# A fitted model's guesses for materials that may not exist (not first-principles results)

Task: estimate the ML-r²SCAN+rVV10 with HSE06 band edges result for Ga vacancy in Ga4Sb3As (I-42m) (in the growth that favours it most) (remark: further charges may be stable).
Answer: formation energy with Fermi level in mid gap 1.85 eV

Q: What does ML-r²SCAN with HSE06 band edges give for the Se_O defect in rock-salt cadmium monoxide (in the growth that favours it most) (remark: further charges may be stable)?
A: The formation energy with Fermi level in mid gap is 1.53 eV.

Q: What does ML-r²SCAN with HSE06 band edges give for the Vac_Hg defect in orthorhombic SrZn4HgS6 (#33) (in the growth that favours it most) (remark: further charges may be stable)?
A: The formation energy with Fermi level in mid gap is 1.24 eV.

Q: What does ML-r²SCAN with HSE06 band edges give for the Vac_Pb defect in orthorhombic PbGeO4 (#65) (in the growth that favours it most) (remark: further charges may be stable)?
A: The formation energy with Fermi level in mid gap is 5.58 eV.

Q: What does ML-r²SCAN with HSE06 band edges give for the H_i defect in orthorhombic LaMg2NbN4 (#31) (in the growth that favours it most) (remark: further charges may be stable)?
A: The formation energy with Fermi level in mid gap is 0.86 eV.

Task: estimate the ML-r²SCAN with HSE06 band edges result for the Vac_Lu defect in orthorhombic Lu3ScO6 (#36) (in the growth that favours it most) (remark: further charges may be stable).
Answer: formation energy with Fermi level in mid gap 1.35 eV

Q: What does ML-r²SCAN with HSE06 band edges give for the Vac_S defect in cubic platinum(II) sulfate (#229) (in the growth that favours it most) (remark: further charges may be stable)?
A: The formation energy with Fermi level in mid gap is 2.81 eV.

Task: estimate the ML-r²SCAN with HSE06 band edges result for interstitial F in Ba3Al2F12 (Pnnm) (in the growth that favours it most) (remark: further charges may be stable).
Answer: formation energy with Fermi level in mid gap -0.59 eV

Task: estimate the ML model of the study of a defect (r²SCAN, against HSE06's band edges) result for the Vac_O defect in rhombohedral Ba2TmBiO6 (#148) (remark: further charges may be stable).
Answer: defect's formation energy in mid-gap, under the growth that favours it 1.03 eV

Task: estimate the ML-r²SCAN with HSE06 band edges result for interstitial H in Cu2MgSiSeS3 (Cm) (in the growth that favours it most) (remark: further charges may be stable).
Answer: formation energy with Fermi level in mid gap 1.87 eV

Task: estimate the ML-r²SCAN with HSE06 band edges result for the Ni_Zn defect in cubic zinc gallium oxide (#227) (in the growth that favours it most) (remark: further charges may be stable).
Answer: formation energy with Fermi level in mid gap 0.23 eV

Task: estimate the ML-r²SCAN+rVV10 with HSE06 band edges result for the Vac_Sc defect in orthorhombic CaAgScTe3 (#62) (in the growth that favours it most) (remark: further charges may be stable).
Answer: formation energy with Fermi level in mid gap 0.80 eV

Q: What does ML-r²SCAN with HSE06 band edges give for the Ge_P defect in orthorhombic BaSrZnP2 (#36) (in the growth that favours it most) (remark: further charges may be stable)?
A: The formation energy with Fermi level in mid gap is 0.98 eV.

Task: estimate the ML-r²SCAN with HSE06 band edges result for the As_S defect in tetragonal Tl2ZnGeS4 (#121) (in the growth that favours it most) (remark: further charges may be stable).
Answer: formation energy with Fermi level in mid gap 0.76 eV

Q: What does an ML model of the study of a defect (r²SCAN+rVV10, against HSE06's band edges, with one trapped carrier's self-interaction removed) give for the P_S defect in tetragonal LiCd2Zn2AlS6 (#122) (remark: further charges may be stable)?
A: The defect's formation energy in mid-gap, under the growth that favours it is 1.15 eV.

Task: estimate the ML model of the study of a defect (r²SCAN+rVV10, against HSE06's band edges) result for interstitial N in SnGe7Te8 (R3m) (remark: further charges may be stable).
Answer: defect's formation energy in mid-gap, under the growth that favours it 2.31 eV

Task: estimate the ML-r²SCAN with HSE06 band edges result for the Vac_Al defect in hexagonal InAlCO (#186) (in the growth that favours it most) (remark: further charges may be stable).
Answer: formation energy with Fermi level in mid gap 5.72 eV

Q: What does ML-r²SCAN with HSE06 band edges give for the Vac_O defect in beta-calcium tetraborate (in the growth that favours it most) (remark: further charges may be stable)?
A: The formation energy with Fermi level in mid gap is 2.25 eV.

Task: estimate the ML-r²SCAN with HSE06 band edges result for the Vac_Ti defect in tetragonal Ti2Pd2InBi (#122) (in the growth that favours it most) (remark: further charges may be stable).
Answer: formation energy with Fermi level in mid gap 1.96 eV

Q: What does an ML model of the study of a defect (r²SCAN, against HSE06's band edges) give for the Te_i defect in cubic cadmium monosulfide (#216) (remark: further charges may be stable)?
A: The defect's formation energy in mid-gap, under the growth that favours it is 2.50 eV.

Q: What does ML-r²SCAN with HSE06 band edges give for the Sb_Li defect in rhombohedral Li4BaSb2 (#166) (in the growth that favours it most) (remark: further charges may be stable)?
A: The formation energy with Fermi level in mid gap is 1.81 eV.

Task: estimate the ML model of the study of a defect (r²SCAN+rVV10, against HSE06's band edges) result for the Br_i defect in monoclinic Ba2Cu2S3 (#12) (remark: further charges may be stable).
Answer: defect's formation energy in mid-gap, under the growth that favours it 1.63 eV

Task: estimate the ML-r²SCAN with HSE06 band edges result for the La_Sr defect in tetragonal SrTiN2 (#129) (in the growth that favours it most) (remark: further charges may be stable).
Answer: formation energy with Fermi level in mid gap -1.01 eV

Task: estimate the ML-r²SCAN+rVV10 with HSE06 band edges result for the Nd_Mg defect in monoclinic Mg2CdSe3 (#9) (in the growth that favours it most) (remark: further charges may be stable).
Answer: formation energy with Fermi level in mid gap 0.79 eV

Task: estimate the ML model of the study of a defect (r²SCAN, against HSE06's band edges, with one trapped carrier's self-interaction removed) result for N on O's site in GeNb2O6 (Cc) (remark: further charges may be stable).
Answer: defect's formation energy in mid-gap, under the growth that favours it 1.97 eV

Q: What does an ML model of the study of a defect (r²SCAN+rVV10, against HSE06's band edges) give for a vanadium dopant on a S site in hexagonal Rb6HgS4 (#186) (remark: further charges may be stable)?
A: The defect's formation energy in mid-gap, under the growth that favours it is 4.09 eV.

Q: What does ML-r²SCAN+rVV10 with HSE06 band edges give for the F_Te defect in monoclinic InSiTe3 (#12) (in the growth that favours it most) (remark: further charges may be stable)?
A: The formation energy with Fermi level in mid gap is 0.86 eV.

Q: What does ML-r²SCAN+rVV10 with HSE06 band edges give for the As_i defect in trigonal BaMg2As2 (#164) (in the growth that favours it most) (remark: further charges may be stable)?
A: The formation energy with Fermi level in mid gap is 2.42 eV.

Q: What does ML-r²SCAN with HSE06 band edges give for interstitial N in BaSr2AlO4F (I4/mcm) (in the growth that favours it most) (remark: further charges may be stable)?
A: The formation energy with Fermi level in mid gap is 4.84 eV.

Task: estimate the ML-r²SCAN with HSE06 band edges result for Fe on Bi's site in BiPO4 (P21/m) (in the growth that favours it most) (remark: further charges may be stable).
Answer: formation energy with Fermi level in mid gap 1.43 eV

Q: What does an ML model of the study of a defect (r²SCAN, against HSE06's band edges) give for the H_i defect in monoclinic Cu2CdSnSe2S2 (#5) (remark: further charges may be stable)?
A: The defect's formation energy in mid-gap, under the growth that favours it is 1.29 eV.

Q: What does ML-r²SCAN with HSE06 band edges give for F on S's site in Ag8GeS6 (Pna21) (in the growth that favours it most) (remark: further charges may be stable)?
A: The formation energy with Fermi level in mid gap is 0.49 eV.